{"compound": "Ba4ZrNb9N18", "space_group": "I4/mmm", "method": "ML-r2SCAN, from the Fermi surface", "direction-averaged plasma frequency [eV]": 2.3}